# Output of a DFT surrogate for materials that may not exist

Compound	Space group	Functional	Modulus of hydrostatic compression [GPa]
TiIr5Sn4	P4/mmm	ML-DFT (r2SCAN)	195
Co6Pt2Si	Cmcm	ML-DFT (r2SCAN)	215
La7Ru2In3	Cmmm	ML-DFT (r2SCAN)	48
Ca2PdCo8	P4/mmm	ML-DFT (r2SCAN)	104
Hf6Ta7Ru21C8	Pm-3m	ML-DFT (r2SCAN)	290
HfSc4SnB6P6	C2/m	ML-DFT (r2SCAN)	102
Lu5Ge3O	I4/mcm	ML-DFT (r2SCAN)	86
ZrMnSi	P-62m	ML-DFT (r2SCAN)	128
Ag2ZrF6	P42/mnm	ML-DFT (r2SCAN)	46
Sc4Ge9Si4O30	C2/m	ML-r2SCAN+U	124
Ba2CuAu	P63/mmc	ML-DFT (r2SCAN)	18
TbOsB4	Pbam	ML-DFT (r2SCAN)	245
Sr4GeAs2Cd	P2/m	ML-r2SCAN+rVV10	37
Al3Fe2Re3B9W	P63/mmc	ML-DFT (r2SCAN)	266
Ca2Ni4AlAs3	P-4m2	ML-DFT (r2SCAN)	110
LiBe	I41/a	ML-DFT (r2SCAN)	37